formula	symmetry	system	functional	remark	(0/1−) charge transition level below the CBM [eV]
BeSiSb2	I-42d, #122	Ga(Sb) center	ML-HSE	further charges may be stable	0.82
lanthanum copper oxysulfide	P4/nmm, #129	Co(La) center	ML-r2SCAN with HSE06 band edges	further charges may be stable	2.68
LiSe5	C2, #5	N(Se) center	ML-r2SCAN+rVV10 with HSE06 band edges	further charges may be stable	0.84
Be5S3O2	F-43m, #216	N(S) center	ML-r2SCAN with HSE06 band edges	further charges may be stable	3.80
Li2W2O7	P-1	N on O's site	ML-HSE	further charges may be stable	2.82
LaBiCu2O2Se2	P4mm, #99	Mg(La) center	ML-r2SCAN with HSE06 band edges	further charges may be stable	0.98
BaW2O7	P21/c, #14	Nb(W) center	ML-HSE	further charges may be stable	3.19
Ag2SnGeS4	Pmn21, #31	P(S) center	ML-r2SCAN with HSE06 band edges	further charges may be stable	1.62